# Estimates from a network trained on simulations for materials that may not exist

When cadmium zinc selenide (Cd3ZnSe4) (space group #215) is calculated with ML-r²SCAN and r²SCAN+rVV10, the high-frequency relative permittivity is 6.51.